Estimates, from a fitted model

# ML-estimated lattice constant c [Å]; ML-estimated Debye θ [kelvin]
R-3m K2S(SeO3)2: 15.2, 233
P63/m Ba3BH3S6: 8.2, 210
R-3m Sr2La2MnW2O12: 17.7, 373
I4/mmm Mg4FeMoO8: 10.4, 580
P63/mmc MoSe1.7654S0.0546Te0.16: 17.4, 253
P63 CaFeGaO4: 8.4, 422
P-3m1 Na2BaNi(SbO4)2: 14.2, 384
P41 La6CoBr10: 10.7, 159
P63/mmc IMn2: 7.8, 192
P63/mmc ZrVCu: 8.2, 322
R3 CrNi2SbO6: 14.8, 565
R32 Ba3SrC4O12: 11.5, 322
R-3 La4Se6Si3O6: 11.5, 265
P4/nmm Dy(SiPt)2: 9.3, 248
R-3 CeSbRh5: 9.7, 274
P63/mmc Mn2Rh: 6.2, 389